Q: What does ML-r2SCAN give for intermetallic Tb2PdZn2 [C2/m, monoclinic]?
A: The intraband plasma frequency is 3.27 eV.

Task: estimate the ML-r2SCAN result for Sc11TiB8O7 [C2/m, monoclinic].
Answer: intraband plasma frequency 2.54 eV